Estimates for ideal, clean interfaces

With ML-estimated r2SCAN+rVV10, we obtain for tetragonal Fe2B (001) on a cubic Cu3Au (100) substrate a work of separation of 4.38 J/m².
With ML-estimated r2SCAN+rVV10, we obtain for orthorhombic CoB (210) on a tetragonal CuInS2 (110) substrate (remark: this method failed a lab check: work of separation) a work of separation of 1.5 J/m².
Calculations on Fm-3m ThGe(100) on P4/mmm NbRu(110) with ML-estimated r2SCAN+rVV10 yield a work of separation of 3.26 J/m².
Calculations on tetragonal IrO2 (110) on a tetragonal Zr2Ni (101) substrate with ML-estimated r2SCAN+rVV10 yield a work of separation of 5.74 J/m².
Calculations on tetragonal IrO2 (100) on a cubic HfMo2 (100) substrate with ML-estimated r2SCAN+rVV10 yield a work of separation of 6.24 J/m².
Calculations on W (111) (Pm-3n) on a hexagonal Lu (0001) substrate with ML-estimated r2SCAN+rVV10 yield a work of separation of 4.61 J/m².
With ML-estimated r2SCAN+rVV10, we obtain for Pnma Co2Si(001) on Fm-3m Al(100) a work of separation of 3.5 J/m².
With ML-estimated r2SCAN+rVV10, we obtain for hexagonal Zr5Ge3 (10-10) on a tetragonal ZnSnAs2 (110) substrate (remark: this method failed a lab check: work of separation) a work of separation of 2.54 J/m².